NbTl2OsO2F7 in P-31m | ML-r²SCAN shifted to the HSE06 gap | direct absorption coefficient at 589 nm: 0 per μm
Ag2 Ga8 Se1 in C2/m | ML-r2SCAN meta-GGA | interband part of Im ε(ω) at a photon energy of 0.75 eV: 64
Ga1 K2 Li1 O3 in Cmme | ML-r²SCAN shifted to the HSE06 gap | n<sub>∞</sub>: 1.7
strontium metaantimonate (10-11)/OsAl<sub>2</sub>(110) | ML-r²SCAN+rVV10 | d<sub>min</sub> (film–substrate): 1.8 Å
Hf1 N1 in P6<sub>3</sub>/mmc | ML-r2SCAN meta-GGA | free-carrier plasma energy without interband screening: 3.4 eV
Cr1 Ir1 Ni1 Zn1 in I-4m2 | ML-r2SCAN meta-GGA | optical absorption per unit volume of a small spherical particle in water between 700 and 1350 nm: 2.9 μm²/μm³
La2Si2O7 in C2/m | ML-HSE06 hybrid DFT | estimated direct gap E<sub>g</sub>,dir with spin-orbit coupling included: 6.3 eV
Pt9 Si1 Zr2 in P4/mmm | ML-r2SCAN meta-GGA | ω<sub>p</sub>,min: 1.7 eV
CaScNi4OF11 in I4/mcm | ML-HSE06 hybrid DFT | α<sub>el</sub>: 16 Å³ per formula unit
C<sub>2</sub>H<sub>8</sub>Li<sub>2</sub>N<sub>8</sub>O<sub>8</sub> in C2/c | ML-r²SCAN+rVV10 | K: 28 GPa
Ag14 Fe2 Ga8 La1 Sc7 in Pca2<sub>1</sub> | ML-r2SCAN meta-GGA | luminous transmittance of a 10 nm thick film: 25 %
Ge1 Ir1 in Cmcm | ML-r2SCAN meta-GGA | N(E<sub>F</sub>): 0.42 per eV per atom